- lithium chromate (Pnma): ML-HSE06 index of refraction (n) 1.78
- NbCrSr2O7 (Cm): ML-r²SCAN+U and HSE06 C66 32.0 GPa
- V2CaI6 (C2/m): ML-r²SCAN+U+rVV10 shifted to the HSE06 gap optical birefringence at 589 nm 0.060
- Bi6TiZr3Hf2 (I4mm): ML-r²SCAN+rVV10 atomization energy per atom 4.65 eV per atom
- Ge2H5KN3O4PS (P-1): ML-r²SCAN+rVV10 shifted to the HSE06 gap optical birefringence at 589 nm 0.088
- In5Hf4Mg (P4/mmm): ML-r2SCAN elastic modulus 124 GPa
- Ir3ZrTa2 (P-3m1): ML-r2SCAN C13 193 GPa
- Zn2VCe (P4mm): ML-r2SCAN largest site-resolved magnetic moment 1.78 μ_B
- ilmenite-structured ZnTiO3(10−14) covered by AgMg(110): ML-r²SCAN+rVV10 (remark: this method failed a lab check) W_adh (upper limit 2 × metal surface energy) 1.35 J m⁻²
- Na3B6O10Cl (P212121): ML-r²SCAN shifted to the HSE06 gap coefficient of direct absorption for 589 nm light 0.0 per μm
- Tl6SCl4 (P4/mnc): ML-r²SCAN+rVV10 shifted to the HSE06 gap estimated absorption onset relative to the band gap 0.193 eV
- Sn2SeTe (R3m), neutral point defect V(Se), in the selenium-rich limit: ML-r²SCAN+rVV10 unrelaxed E_form 2.54 eV